Estimated by a model fitted to DFT

Calculations on a P substitutional complexed with C in an interstitial position in c-elemental silicon with surrogate hybrid DFT (HSE06) yield a pair binding energy (energy cost of separating the pair) for (P_Si–C_i)^× formed from P_Si^• + C_i′ of 0.86 eV.

With ML-predicted hybrid DFT (HSE06), we obtain for the C self-interstitial complexed with Na in an interstitial position in 4H-carborundum in P6_3mc, #186 a pair binding energy (energy cost of separating the pair) for Fermi level at the conduction band minimum of 2.05 eV.